Surrogate-model predictions for real and hypothetical materials (not simulated directly):

Formula; Symmetry; Functional; r2SCAN-BTE orientationally averaged lattice thermal conductivity at 300 K in the isotopically pure limit [W/mK]
monoclinic Sr₂Ag₂Te₃; C2/m, monoclinic; ML-r2SCAN+rVV10; 0.63